Surrogate-model predictions

I4/mcm Ta2B(101) on R-3m LiPb(01-12) by ML-r²SCAN+rVV10 -> work of separation 2.23 J/m²
film of orthorhombic perovskite SrRuO3(010) on tetragonal Cu2ZnSnSe4(100) by ML-r²SCAN+rVV10 (remark: this method failed a lab check: work of separation) -> work of separation 1.09 J/m²
film of fcc Cu(111) on anti-ThCr2Si2-type La2BiO2(101) by ML-r²SCAN+rVV10 -> work of separation 1.55 J/m²
P-421c Pd4S(100) on P-6m2 MoC(11-20) by ML-r²SCAN+rVV10 -> work of separation 4.4 J/m²
film of orthorhombic antiperovskite Ba3GeO(010) on rhombohedral RbLaO2(10-14) by ML-r²SCAN+rVV10 -> work of separation 0.65 J/m²
film of hexagonal Ti2InN(0001) on cubic Fe4N(110) by ML-r²SCAN+rVV10 -> work of separation 4.73 J/m²
film of hexagonal AlB2(0001) on bcc Nb(110) by ML-r²SCAN+rVV10 -> work of separation 5.99 J/m²
film of cubic Ge(100) on B1 NaI(100) by ML-r²SCAN+rVV10 -> work of separation 0.34 J/m²